formula & theory & remark & result \\
\hline
a-Si$_{25.9}$La$_{6.4}$Mg$_{3.2}$O$_{64.5}$ & ML-r²SCAN & a learned potential made the glass & predicted E$_g$ including tail states 4.45 eV \\
amorphous arsenic-sulfur (17 at.% As and 83 at.% S) & ML-HSE & a learned potential made the glass & predicted band gap E$_g$ excluding band-tail states 2.97 eV \\
a-Sc$_{18.5}$Al$_{10.9}$Si$_{5.3}$Ta$_3$O$_{62.3}$ & ML-HSE & a learned potential made the glass & predicted E$_g$ including tail states 5.28 eV \\
amorphous As28Si8S64 & ML-HSE & a learned potential made the glass & predicted band gap E$_g$ excluding band-tail states 2.95 eV \\
amorphous Sb74Ta16Sc10 oxynitride with 14% N & ML-r²SCAN & a learned potential made the glass & predicted E$_g$ including tail states 2.48 eV \\
amorphous silicon-sulfur (74 at.% Si and 26 at.% S) & ML-r2SCAN+D3 & a learned potential made the glass & predicted band gap E$_g$ excluding band-tail states 1.75 eV \\
amorphous Sb79Mg21 oxynitride with 35% N & ML-HSE & a learned potential made the glass & predicted E$_g$ including tail states 2.61 eV \\
a-Al$_{15}$Ta$_{10.2}$Ge$_{8.9}$O$_{65.9}$ & ML-HSE & a learned potential made the glass & predicted E$_g$ including tail states 4.93 eV \\